Q: What does ML-r²SCAN+rVV10 give for ZnInAsO (R3m) (at 300 K)?
A: The isotopically pure κ_ph is 6 W m-1 K-1.